# Surrogate-model predictions for known or invented materials (not first-principles results)

compound & space group & case & functional & remark & (+1/0) thermodynamic transition level below the conduction band edge [eV] \\
\hline
Ga2AsSb & P3 & As on Ga's site & ML-HSE06 & further charges may be stable & 0.3 \\
GeS2 (germanium disulphide) & P21/c, No. 14 & As_Ge & ML-HSE06 & further charges may be stable & 1.8 \\
Ag2Se (disilver selenide) & P43212, No. 96 & Al_Ag & ML-DD-RSH-CAM & further charges may be stable & 0.0 \\
CsErZnTe$_3$ & Cmcm, orthorhombic & antisite zinc on the cesium sublattice & ML-r2SCAN+rVV10 with HSE06 band edges & further charges may be stable; 4f levels left out & 1.4 \\
Ag2 Se3 Si1 & Imm2, No. 44 & F_Se & ML-HSE06 & further charges may be stable & 0.1 \\
sodium aluminum gallium oxide (Na4Al3GaO8) & Ia-3d, No. 230 & O_Al & ML-r2SCAN with HSE06 band edges & further charges may be stable & 3.9 \\
Sr2NbN3 & C2/c & Nb vacancy & ML-r2SCAN with HSE06 band edges & further charges may be stable & 1.5 \\
Zn2VN3 & Cmc21 & Al on Zn's site & ML-HSE06 & further charges may be stable & 0.1 \\
K3Sb (tripotassium antimonide) & Fm-3m, No. 225 & Si_Sb & ML-HSE06 & further charges may be stable & 0.9 \\
cotunnite-type calcium difluoride & - & Sc_Ca & ML-r2SCAN with HSE06 band edges & further charges may be stable & 2.1 \\
Mg2V2O7 (magnesium pyrovanadate) & I41/a, No. 88 & vanadium-on-Mg antisite & ML-DD-RSH-CAM & further charges may be stable & 1.5 \\
Ag2MgSnS4 & I-4 & P on Sn's site & ML-r2SCAN with HSE06 band edges & further charges may be stable & 0.2 \\